A fitted model's guesses (not first-principles results):

* melt-quenched amorphous Ni81Ta17B2: ML-DFT (r2SCAN) (remark: a learned potential made the glass; the modulus is about 15% above a fully relaxed glass's) modulus of elasticity 139 GPa
* LiIn2S3Br (space group Ima2): ML-r2SCAN and r2SCAN+rVV10 ε∞ 5.09